Mo2N4Zr [Pmc2_1, orthorhombic] | ML-r2SCAN meta-GGA | bulk elastic modulus 267 GPa
BaCa2O3 [P-3m1, trigonal] | ML-r2SCAN meta-GGA | bulk elastic modulus 99 GPa
Dy3S6Sm [P2_1/m, monoclinic] | ML-r2SCAN meta-GGA | bulk elastic modulus 80 GPa
Ti5Rh6Ge [P2/m] | ML-r2SCAN meta-GGA | bulk elastic modulus 207 GPa